Values estimated by a neural network

[ML-DFT-r2SCAN] Ag4GeP10 in R3m: energy of formation including the spin-orbit interaction = 0.0 eV per atom
[ML-r2SCAN+rVV10] Rb3Rh2OBr10 in I4/mmm: energy of formation including the spin-orbit interaction = -1.0 eV per atom
[ML-r2SCAN+rVV10] Ca2S3Bi3 in Pmmm: energy of formation including the spin-orbit interaction = -1.1 eV per atom
[ML-r2SCAN+rVV10] iridium vanadium telluride (IrVTe4) in Pmn2_1: energy of formation including the spin-orbit interaction = -0.4 eV per atom